Neural-network predictions for real and hypothetical materials (not simulated directly)

a-Al42Ga7Se51
functional: ML-r2SCAN with HSE06's shift
remark: a learned potential made the glass; this method failed a lab check
estimated Tauc gap: 2.4 eV